ML-DFT-r2SCAN gives Nb3Se2S2 (space group C2/m) a room-temperature resistivity of 159 μΩ cm. ML-r²SCAN+rVV10 with HSE06 band edges predicts that Al (111)/single-layer SnSe2 (remark: this method failed a lab check) has an n-SBH of 0.43 eV. ML-r²SCAN+U+rVV10 predicts that FrRb2MnBr5 (space group I4/mcm) has an average electron effective mass of 0.71 m₀. ML-r²SCAN+rVV10 predicts that MnTiS4 (space group P2/m) has a hole effective mass of 0.49 m₀. ML-DFT-r2SCAN gives Zr5In3S (space group Cm) a compression modulus of 105 GPa. ML-DFT-r2SCAN gives Na4MgZn2H10 (space group Imm2) a hole effective mass of 1.21 m₀. ML-r²SCAN+rVV10 with HSE06 band edges predicts that Cu(111) on SrHfO3(001) (orthorhombic perovskite structure) has an n-SBH of 2.14 eV. ML-DFT-r2SCAN gives TiGaAg2Ir (space group Cm) an ω_p of 3.30 eV.